# Estimates from a network trained on simulations for possibly hypothetical materials (not simulated directly)

crystal, functional, remark, separation work [J/m2]
Ni(001) on top of IrSi(011), ML-r²SCAN+rVV10, this method failed a lab check, 4.03
K(110) on top of ZnF2(110), ML-r²SCAN+rVV10, this method failed a lab check, 0.97
Cu(001) on top of ZnAl2O4(001), ML-r²SCAN+rVV10, this method failed a lab check, 0.96
Pb(111) on MoC(10−11) (tungsten carbide structure), ML-r²SCAN+rVV10, this method failed a lab check, 1.82